BaCaSiSb2Te3As2 (P-1) by ML-r2SCAN+rVV10 and r2SCAN -> electron Fröhlich coupling constant 0.88
triclinic Sr2Hf2Ge2O9 (P-1) by ML-DFT-r2SCAN -> electron Fröhlich coupling constant 3.61
monoclinic Si2SnO6 (P2/m) by ML-DFT-r2SCAN -> electron Fröhlich coupling constant 1.87
monoclinic Li2Nb2Al2W4O21 (P2/c) by ML-DFT-r2SCAN -> electron Fröhlich coupling constant 4.9
Ca3AsBr3 (P21/c) by ML-r2SCAN+rVV10 and r2SCAN -> electron Fröhlich coupling constant 2.29
tetragonal Mg4SbPO (I4mm) by ML-DFT-r2SCAN -> electron Fröhlich coupling constant 0.77
monoclinic Ca3In3Ga3P8 (Cc) by ML-r2SCAN+rVV10 and r2SCAN -> electron Fröhlich coupling constant 0.54
hexagonal Sr5V3Se12Cl (P63/m) by ML-DFT-r2SCAN -> electron Fröhlich coupling constant 4.3
monoclinic Sr2MgSi4Ni3O14 (Pc) by ML-DFT-r2SCAN -> electron Fröhlich coupling constant 9.5
rhombohedral Ca3C4N2 (R-3m) by ML-DFT-r2SCAN -> electron Fröhlich coupling constant 2.32
tetragonal Li2SrGeS4 (I-42m) by ML-DFT-r2SCAN -> electron Fröhlich coupling constant 1.51
monoclinic Mg3V2Zn5O13 (C2/c) by ML-DFT-r2SCAN -> electron Fröhlich coupling constant 4.0
AgBiGeS4 (Imma) by ML-r2SCAN+rVV10 and r2SCAN -> electron Fröhlich coupling constant 0.68
monoclinic BaNa3Au7S8 (Pc) by ML-DFT-r2SCAN -> electron Fröhlich coupling constant 1.84
monoclinic Ba2NbO(AsO4)2F (P21) by ML-DFT-r2SCAN -> electron Fröhlich coupling constant 6.7
orthorhombic MgGa2Se2O2 (Cmcm) by ML-DFT-r2SCAN -> electron Fröhlich coupling constant 0.92
rhombohedral Ba2SrB6O12 (R-3c) by ML-DFT-r2SCAN -> electron Fröhlich coupling constant 3.11
orthorhombic BaSrCdSb2 (Cmc21) by ML-r2SCAN+rVV10 and r2SCAN -> electron Fröhlich coupling constant 0.65
orthorhombic Cd2BeO3 (Imm2) by ML-DFT-r2SCAN -> electron Fröhlich coupling constant 0.86
tetragonal CsLiSe (P4/nmm) by ML-r2SCAN+rVV10 and r2SCAN -> electron Fröhlich coupling constant 1.95
KRaPO4 (Pnma) by ML-DFT-r2SCAN -> electron Fröhlich coupling constant 3.37
rhombohedral Be3N2 (R-3c) by ML-DFT-r2SCAN -> electron Fröhlich coupling constant 0.96
rhombohedral Cs3TeO3F3 (R3) by ML-DFT-r2SCAN -> electron Fröhlich coupling constant 5.1
triclinic Y4Zr3O12 (P-1) by ML-DFT-r2SCAN -> electron Fröhlich coupling constant 3.73